Estimates, from a fitted model

# ML-estimated shear modulus G [GPa]
Ba$_{0.92}$Ni$_{4}$Sb$_{8.3}$Sn$_{3.7}$ (Im-3) 43.3
ZnZrRu$_{2}$P$_{2}$ 83
La$_{6}$AlSiC$_{4}$ (P6$_{3}$/mmc) 39.5
Mg$_{2}$Ge$_{0.392}$Si$_{0.098}$Sn$_{0.5}$Bi$_{0.01}$ 38.4
AuTi4N3 117
Ni$_{4}$Sb$_{11.04}$Sn$_{0.96}$ 41.7
Zr$_{4}$CN$_{3}$ 170
Ba$_{0.92}$Ni$_{4}$Sb$_{7.45}$Sn$_{4.55}$ 43.2
Ti$_{2}$AlC$_{0.74}$N$_{0.26}$ 117
Ba$_{2}$Co$_{3}$Si$_{5}$ 46.9
Gd$_{2}$Zn$_{3}$S$_{6}$ 33.0
YF$_{2}$ 37.9
Er$_{2}$CdBr$_{8}$ 8.2
Zn$_{3}$As$_{2}$O$_{7}$ 24.7
Ta2GeC 106
Al$_{0.91}$Pt$_{3.09}$ 89